According to ML-r2SCAN, tetragonal CuCaGe [P4/nmm, no. 129] has a rigidity modulus of 38.0 GPa.
According to ML-r2SCAN, triclinic Hf5Ga4O16 [P-1, no. 2] has a rigidity modulus of 87 GPa.